Co3Cu (Pmmm); ML-r²SCAN; stiffness matrix element C13: 129 GPa